Surrogate-model predictions

ML-estimated r2SCAN+rVV10 predicts that Fm-3m TbTe(100) on R-3m GeSb2Te4(0001) (remark: this method failed a lab check: work of separation) has a work of separation of 0.71 J/m².